{"compound": "lanthanum pyrosilicate", "space_group": "Pnma, orthorhombic", "method": "ML-r²SCAN", "effective mass (holes) [m_e]": 4.1}
{"compound": "GdCuPb", "space_group": "P63/mmc", "method": "ML-r²SCAN", "modulus of rigidity (G) [GPa]": 42.3}